# Values estimated by a neural network for known or invented materials

With ML-hybrid DFT (HSE06), we obtain for Pd4Ni3Al5O16 [P-1] a formation energy of -1.8 eV/atom. With ML-DFT (r2SCAN), we obtain for Ca₂Al₂Se₅ [Ima2, no. 46] a r2SCAN electronic dielectric constant of 5.6. With ML-DFT (r2SCAN), we obtain for Mn₁₀NiIr₃Pd₃ [R3̄m, no. 166] a formation energy of -0.3 eV/atom. With ML-r²SCAN+rVV10, we obtain for 1L MoS₂ on a Pd(111) electrode a work of separation without relaxation of 1.5 J/m². With ML-DFT-PBEsol, we obtain for ScInAl₂O₆ [R3, no. 146] a rigidity modulus of 99 GPa. Calculations on a (0001)-oriented Ba₃Pa₂VO₉ surface [P3̄m1, no. 164] (from the bulk band edges) with ML-hybrid DFT (HSE06) yield an ionisation energy of 2.6 eV. With an ML model of a dielectric-dependent hybrid + SOC, we obtain for the interface of Pb₀.₅Ba₀.₅ZrO₃ with Bi₀.₅La₀.₅InO₃ on a (001) PbZr₀.₅Hf₀.₅O₃ substrate (remark: this method failed a lab check) a conduction-band edge of La₀.₅Bi₀.₅InO₃ above that of Ba₀.₅Pb₀.₅ZrO₃ of -0.2 eV. With ML-DFT (r2SCAN), we obtain for K₂N₂SO₅ [Pnma, no. 62] an effective mass of electrons of 9 m_e.